# Estimates from a network trained on simulations (not calculations)

When rhombohedral Mg2Al3FeS8 (space group R-3m, No. 166) (300 K) is calculated with ML-r²SCAN, the median mean free path of heat-carrying phonons is 61 nm.
When rhombohedral CuFe(BO3)2 (space group R-3, No. 148) (300 K) is calculated with ML-r²SCAN+U, the median mean free path of heat-carrying phonons is 36.1 nm.
When rhombohedral Ti2AsPO9 (space group R-3, No. 148) (300 K) is calculated with ML-r²SCAN, the median mean free path of heat-carrying phonons is 14.4 nm.
We ran ML-r²SCAN on KRbTcH9 (space group P1) (at 300 K) and found that its median mean free path of heat-carrying phonons is 14.5 nm.
We ran ML-r²SCAN on trigonal CuScSe2 (space group P3m1, No. 156) (300 K) and found that its median mean free path of heat-carrying phonons is 55 nm.
When monoclinic Li2Er2Y2WO10 (space group P2_1/c, No. 14) (300 K) is calculated with ML-r²SCAN, the median mean free path of heat-carrying phonons is 44 nm.
We ran ML-r²SCAN+U on rhombohedral TlClO3 (thallium chlorate) (space group R-3, No. 148) (300 K) and found that its median mean free path of heat-carrying phonons is 3.9 nm.
When monoclinic K2CoGeS2O11 (space group C2/c, No. 15) (300 K) is calculated with ML-r²SCAN, the median mean free path of heat-carrying phonons is 3.60 nm.
We ran ML-r²SCAN on monoclinic Ag2ZrSe2S (space group C2, No. 5) (300 K) and found that its median mean free path of heat-carrying phonons is 7.0 nm.
When cubic SnZr3O4F6 (space group Fm-3m, No. 225) (300 K) is calculated with ML-r²SCAN, the median mean free path of heat-carrying phonons is 5.2 nm.
When monoclinic Ca2Cu(PO4)2 (space group C2/m, No. 12) (300 K) is calculated with ML-r²SCAN, the median mean free path of heat-carrying phonons is 6.3 nm.
We ran ML-r²SCAN+rVV10 on monoclinic Si4Ge2Sb3S9 (space group C2, No. 5) (300 K) and found that its median mean free path of heat-carrying phonons is 43 nm.